Machine-learning estimates, not calculations

ML-predicted HSE06 run on monoclinic HfO2 [P21/c], 1NN complex of Cu at an interstitial site with the Al_Hf substitutional defect (remark: shallow levels aren't counted) finished: E(0/-2) − E_VBM = 5.15 eV